A fitted model's guesses for possibly hypothetical materials:

Crystal	Symmetry	Method	Absorption of a small sphere in water (700 to 1350 nm) [μm²/μm³]
Ca2CoPt3Si4	P-4m2	ML-r2SCAN	5.07
Rh8Zn3Sr3	P-4m2, No. 115	ML-r2SCAN	3.90
Pd5AlCa2	Pbam, No. 55	ML-r2SCAN	5.15
Ca2Mg2Al15	R-3m	ML-r2SCAN	1.87
Al6Mg23P	Fm-3m	ML-r2SCAN	1.86
Sr3W3In2	Cmcm	ML-r2SCAN	5.87
W5RuLa6	Immm, No. 71	ML-r2SCAN	4.25
Ag2Nb2S5	C2/m	ML-r2SCAN+rVV10	5.45
Rh6Ni2Zn25Ba	Fmmm, No. 69	ML-r2SCAN	4.02
Ru2I5F	Pm-3m, No. 221	ML-r2SCAN+rVV10	4.37
Zr2AuLa	P4mm, No. 99	ML-r2SCAN	3.89
W2AgV3Mn2	C2/m, No. 12	ML-r2SCAN	3.82
IrNi2Yb2C2O13	C2/m, No. 12	ML-r2SCAN+U	5.13
Sc2NiAl	I-4	ML-r2SCAN	5.53
W6TaSr6N17	P-3m1, No. 164	ML-r2SCAN	6.13
Pd3BaGe2	P6/mmm, No. 191	ML-r2SCAN	7.76
Sn2ZnMg2	Ibam, No. 72	ML-r2SCAN	4.25
Zn3PdSr4	Pmm2, No. 25	ML-r2SCAN	6.34
CoNiTa2	Amm2, No. 38	ML-r2SCAN	3.86
YPdIn	P-62m	ML-r2SCAN	6.50
TlNi6Pr12	Im-3, No. 204	ML-r2SCAN	4.84
ThTe2Cl2	C2/m, No. 12	ML-r2SCAN+rVV10	5.29
NbRhGa	P-6m2	ML-r2SCAN	4.10
PtIrTiHfC4O2	P63mc, No. 186	ML-r2SCAN	8.00